Rough figures, taken from calculations and perturbed at random.

If approximate r2SCAN is used for a substitutional Sc impurity (Al or Ga site) at the Al0.25Ga0.75N/GaN(0001) interface (0.95×10¹⁴ atoms/cm²), the resulting change in the band offsets of Al0.25Ga0.75N relative to GaN is 0.0 eV.
The approximate r2SCAN data give the shift in band alignment of GaAs with respect to germanium for Si in place of Ge at the interface of GaAs on Ge(110) (1.46×10¹⁴ per cm²) as about -0.03 eV.
The approximate HSE06 functional places the shift in band alignment of GaAs with respect to germanium for the O interstitial at the interface between GaAs and the Ge(001) substrate (1.55×10¹⁴ atoms/cm²) (remark: a nearly equal site gives another shift) at about 0.10 eV.
The predicted change in the band offsets of In0.5Ga0.5As relative to InP for Cl_i at the In0.5Ga0.5As/InP(001) heterointerface (1.43×10¹⁴ atoms/cm²) (remark: a nearly equal site gives another shift), using approximate r2SCAN, is about -0.1 eV.
According to approximate HSE06, the change in the band offsets of In0.5Al0.5As relative to In0.5Ga0.5As for B in place of Al, Ga or In at the interface of In0.5Al0.5As on In0.5Ga0.5As(001) (1.44×10¹⁴ per cm²) equals 0.0 eV.
We report the approximate r2SCAN change in the band offsets of AlAs relative to GaAs for bismuth substituted for arsenic at the interface of AlAs grown on GaAs(001) (1.56×10¹⁴ atoms/cm²) as about 0.0 eV.
The approximate r2SCAN functional places the shift in band alignment of GaAs with respect to germanium for S substituting for Ge at the interface between GaAs and the Ge(001) substrate (1.55×10¹⁴ atoms/cm²) at 0.42 eV.
In approximate HSE06, the change in the band offsets of In0.5Al0.5As relative to InP associated with a substitutional Bi impurity (As or P site) at the In0.5Al0.5As/InP(001) interface (1.43×10¹⁴ atoms/cm²) is about -0.01 eV.
The entry for oxygen substituted for arsenic at the interface of AlAs grown on GaAs(001) (1.56×10¹⁴ atoms/cm²) (remark: a nearly equal site gives another shift) records the approximate HSE06 change in the band offsets of AlAs relative to GaAs as about 0.02 eV.
Within approximate r2SCAN, the change in the band offsets of Al0.5Ga0.5As relative to GaAs for antimony substituted for arsenic at the interface of Al0.5Ga0.5As grown on GaAs(001) (0.78×10¹⁴ atoms/cm²) comes to 0.00 eV.
Within approximate HSE06, the change in the band offsets of AlAs relative to GaAs for antimony substituted for arsenic at the interface of AlAs grown on GaAs(001) (1.56×10¹⁴ atoms/cm²) comes to -0.01 eV.
According to approximate r2SCAN, the change in the band offsets of In0.25Ga0.75N relative to GaN for Fe in place of Ga or In at the interface of In0.25Ga0.75N on GaN(0001) (2.85×10¹⁴ per cm²) (remark: a nearly equal site gives another shift) equals -0.02 eV.
The approximate r2SCAN number for the band offset shift (Ge − Si) of Ge on (001) Si with Sn substitution for either Ge or Si at the interface (1.69×10¹⁴ atoms/cm²) is 0.01 eV.
Evaluating the shift in band alignment of Si0.75Ge0.25 with respect to silicon for C_Ge or C_Si at the Si0.75Ge0.25/Si(001) interface (0.42×10¹⁴ atoms/cm²) (remark: the alloy is an ordered stand-in) with approximate r2SCAN gives about 0.0 eV.
Note on bismuth substituted for arsenic at the interface of AlAs grown on GaAs(001) (1.56×10¹⁴ atoms/cm²): change in the band offsets of AlAs relative to GaAs with approximate r2SCAN is about -0.01 eV.
Turning to B_Al, B_Ga or B_In at the In0.5Al0.5As/In0.5Ga0.5As(001) interface (1.44×10¹⁴ atoms/cm²), the approximate HSE06 change in the band offsets of In0.5Al0.5As relative to In0.5Ga0.5As amounts to -0.02 eV.
Note on phosphorus substituted for arsenic at the interface of Al0.5Ga0.5As grown on GaAs(001) (1.56×10¹⁴ atoms/cm²): change in the band offsets of Al0.5Ga0.5As relative to GaAs with approximate r2SCAN is about 0.01 eV.
Note on bismuth substituted for arsenic at the interface of AlAs grown on GaAs(001) (0.78×10¹⁴ atoms/cm²): change in the band offsets of AlAs relative to GaAs with approximate r2SCAN is about -0.02 eV.
